Estimates, from a fitted model

The ML-estimated band gap characteristic of HoZn3N3 is 2.09 eV.
The ML-estimated band gap characteristic of Zn0.3Sr0.7S2 is 2.49 eV.